formula; symmetry; system; theory; remark; trap level E_t − E_v (0/−) [eV]
orthorhombic K2AgSb; Cmcm, orthorhombic; Fe_Sb; ML-r2SCAN+rVV10 with HSE06 band edges; further charges may be stable; 1.4
tetragonal ordered Ga0.5Al0.5N; P-4m2, tetragonal; Al_i; ML-HSE06; further charges may be stable; 4.2